IrP<sub>3</sub>(100) [Im-3] with a Bi<sub>2</sub>O<sub>2</sub>Se(101) [I4/mmm] overlayer / ML-r2SCAN+rVV10 with HSE06 band edges / valence band lineup (Bi<sub>2</sub>O<sub>2</sub>Se measured from IrP<sub>3</sub>) -1.42 eV
magnesium ruthenium oxide MgRuO<sub>3</sub> [P2<sub>1</sub>/m, no. 11] / ML-r2SCAN / shear modulus G 67 GPa
AcFe2Sb2 [I4/mmm] / ML-r2SCAN / estimated electronic band gap 0.00 eV
Pt<sub>2</sub>P<sub>2</sub>S<sub>6</sub> [P-1, no. 2] / ML-r2SCAN+rVV10 / bulk modulus K 23.4 GPa
barium indium titanium oxide Ba<sub>3</sub>InTi<sub>2</sub>O<sub>9</sub> [P-3m1, no. 164], (0001)-oriented surface / ML-r2SCAN / surface energy per unit area 1.10 J/m²
amorphous Zr85P15 / ML-r2SCAN (remark: a learned potential made the glass) / per-atom formation energy -0.38 eV/atom
SnAlHoSr<sub>3</sub>O<sub>8</sub> [Cmc2<sub>1</sub>, no. 36] / ML-r2SCAN / E<sub>f</sub> -3.06 eV/atom
Yb2Y9Ga2Fe3Rh24 [R3m] / ML-r2SCAN / bulk modulus K 160 GPa
zirconium platinum silicide Zr<sub>4</sub>PtSi<sub>4</sub> [Fmmm, no. 69], (101)-oriented surface / ML-r2SCAN / surface energy per unit area 1.81 J/m²
Mo<sub>3</sub>B<sub>2</sub>(110) [P4/mbm]/V<sub>2</sub>O<sub>5</sub>(001) [P2<sub>1</sub>/m] Schottky contact / ML-r2SCAN+rVV10 with HSE06 band edges (remark: this method failed a lab check) / Schottky barrier height for electrons 0.25 eV
ZrRuSi in contact with CdS(0001) / ML-r2SCAN / interface energy -0.33 J/m²
MoBiAl<sub>3</sub>NbO<sub>10</sub> [P-1, no. 2] / ML-r2SCAN, quasi-harmonic to first order / direction-averaged linear expansion coefficient α<sub>L</sub>(300 K) computed with the r2SCAN functional 5.3 10⁻⁶/K